Rough figures, taken from calculations and perturbed at random

Compound  Space group  Case  Theory  Remark  (5+/3+) thermodynamic transition level above the valence band edge [eV]
monoclinic HfO2  P21/c  S on O's site next to interstitial Li  approximate HSE06  S_O–Li_i(+5) may not be converged; a level of S_O–Li_i may be missing  1.79